## GaAs/Al0.25Ga0.75As0.5625Sb0.4375 on InP(001)
ML-HSE06 + SOC results
remark: this method failed a lab check
CBO (Al0.25Ga0.75As0.5625Sb0.4375 relative to GaAs): 0.4 eV